These calculated values have been blurred a little, so none is exact

| compound | case | method | ε(+2/+1) referenced to the valence band edge [eV] |
|---|---|---|---|
| monoclinic HfO2 | Sn_Hf substitutional defect directly beside the N_i defect | approximate HSE06 | 2.27 |